Estimates, from a fitted model

For each compound: ML-estimated lattice constant [ångströms]; ML-estimated mean atomic volume [Å³/atom]
Bi1.41Pb0.59Pd (#139): 5.04 24.7
Sr3CaZr4O12 (#204): 6.20 13.59
Be2Cd3H2O12Si3 (P42/n): 10.3 10.66
KLaTa2O7 (#123): 4.07 14.61
Li2CoGeS4 (#121): 5.65 19.68
CsGdSe2 (#166): 4.27 32.8
Ta2TiS6 (#136): 4.03 19.37
CeCuAs2 (#129): 4.05 20.0
NdPdSb (F-43m): 6.16 24.0
Ni2FeSbO6 (R3): 5.12 10.33
Ni2RuS4 (#227): 9.7 15.45
Tm2Ru2O7 (Fd-3m): 10.4 11.68
CeSn3Pd (#107): 4.83 24.3
ErMn5.7Fe0.3Sn4Ge2 (#191): 5.49 16.88
Cs2Ru0.2Ge0.8F6 (Fm-3m): 9.4 19.48
Sr2Ti0.3Zr0.7MnO6 (Fm-3m): 6.5 12.17